Learned estimates of DFT results:

ML-r2SCAN+rVV10 run on amorphous (Al₂O₃)₀.₃₈₉(SiO₂)₀.₅₂₈(ZrO₂)₀.₀₈₃ (remark: a learned potential made the glass) finished: density = 2.92 g/cm³
ML-DFT-r2SCAN run on Cs8HgIn10 (space group P4/nnc) finished: bulk modulus = 10.9 GPa
ML-r2SCAN with HSE06 band edges run on WNi₄ on top of 6H-SiC (0001) (remark: this method failed a lab check) finished: electron barrier = 1.29 eV
an ML model of a dielectric-dependent hybrid+SOC run on β-Lu2O3/β-Al1.25Ga0.75O3 on β-Ga2O3(−201) (remark: this method failed a lab check) finished: electron barrier from the first layer into the second = -0.66 eV
ML-DFT-r2SCAN run on AcAlNpO6 (space group P312), (0001) surface finished: ionization potential = 3.63 eV
ML-DFT-HSE06 run on Cs4Bi2O5 (space group Cmcm), Rh on Cs's site (remark: further charges may be stable) finished: transition level above valence band (0/-1) = 2.70 eV
ML-DFT-r2SCAN run on (1 0 1)-oriented ordered Hf₀.₅Ti₀.₅Sb₂O₄N₂ surface (space group P2₁, No. 4) finished: surface energy = 0.86 J/m2
ML-r2SCAN and r2SCAN+rVV10 run on ordered Mg₀.₅Cd₀.₅Te (space group Cm, No. 8) finished: static dielectric constant = 8.6
ML-r2SCAN+rVV10 run on SrTe3 (space group P-421m), (101) surface, from the bulk band edges finished: ionization potential = 5.03 eV
ML-r2SCAN, quasi-harmonic to first order run on double perovskite EuBa₂SbO₆ finished: mean linear thermal expansion at 300 K by r2SCAN = 8.7 10⁻⁶/K
ML-r2SCAN with HSE06 band edges run on ScInSb₂ (space group P4̄m2, No. 115), In-on-Sc antisite defect, defect formation energy minimized over growth conditions (remark: further charges may be stable) finished: formation energy with Fermi level in mid gap = 0.00 eV
ML-DFT-r2SCAN run on crystalline NbTaN₂/a-SiO₂ (remark: a learned potential made the glass; this method failed a lab check) finished: effective work function = 4.73 eV
ML-DFT-r2SCAN run on Zr2Fe (space group C2/m), (001) surface finished: work function = 3.43 eV
ML-DFT-r2SCAN run on ordered BaTa₀.₅Nb₀.₅VO₆ (space group P1̄, No. 2), at 300 kelvin finished: isotopically pure lattice thermal conductivity = 1.47 W/(m K)
ML-r2SCAN with HSE06 band edges run on PtSi3P2 (space group P1), S on P's site (remark: further charges may be stable) finished: transition level above valence band (+1/0) = 0.97 eV
ML-DFT (LDA) run on Hf3NbGa2Co6 (space group P4/nmm), (103) surface finished: work function = 4.35 eV
ML-r2SCAN+rVV10 with HSE06 band edges run on PtTe/1L PtSe₂ (remark: this method failed a lab check) finished: electron barrier = 0.84 eV
ML-r2SCAN and r2SCAN+rVV10 run on ordered Sn₀.₂₅Ge₀.₇₅Se₁.₅S₀.₅ (space group Pmn2₁, No. 31) finished: electronic permittivity = 6.77
ML-r2SCAN+rVV10 run on Ni2CrTh4N7 (space group Immm) finished: shear modulus = 117 GPa
ML-r2SCAN+rVV10 run on InH2HgN5 (space group Pm) finished: shear modulus = 15.3 GPa
ML-DFT-r2SCAN run on SnNi₂La (space group R3̄m, No. 166), one nickel and one tin atom with their lattice sites swapped, charge: 0 finished: energy to exchange two nearby atoms = 1.56 eV
ML-DFT-r2SCAN run on Lu3PdIn (space group Cmcm), (011) surface finished: work function = 3.38 eV
ML-r2SCAN+rVV10 with HSE06 band edges run on Pd (111) [Fm3̄m] deposited on Mg₂Sn (111) [Fm3̄m] (remark: this method failed a lab check) finished: electron barrier = 0.05 eV
ML-DFT-r2SCAN run on (112̄0)-oriented Pt₃NaB surface (space group P6/mmm, No. 191) finished: work function = 4.36 eV
ML-DFT-r2SCAN run on TiSi on AlN(000-1) finished: interface energy = 2.26 J/m²
ML-r2SCAN+rVV10 with HSE06 band edges run on GaN (0001)A [P6₃mc]/CuInS₂ (101) [I4̄2d] junction, coincidence cell 2 finished: valence offset (film less substrate) = -1.41 eV
ML-DFT-r2SCAN run on Zr6SiB11 (space group P-62m) finished: predicted band gap = 0.00 eV
ML-DFT-r2SCAN run on amorphous Fe₆₀Hf₆B₃₄ (at.%) (remark: a learned potential made the glass) finished: formation energy = -0.07 eV/atom
ML-r2SCAN+rVV10 run on (1 0 0)-oriented SnAg₂Cs₂Te₄ surface (space group Fmm2, No. 42) finished: ionization potential = 4.60 eV
ML-DFT-r2SCAN run on ordered BaSr₄.₅Ca₁.₅Eu₃Sn₅ (space group P1̄, No. 2) finished: static dielectric constant = 23.4
ML-DFT-r2SCAN run on V₅Si₃ on top of O-terminated diamond (001) finished: interface energy = -2.49 J/m²
ML-HSE06+SOC run on Ga₀.₃₁₂₅In₀.₆₈₇₅As/In₀.₃₇₅Al₀.₃₇₅Ga₀.₂₅As heterojunction on InP(001) (remark: this method failed a lab check) finished: hole barrier from the first layer into the second = 0.21 eV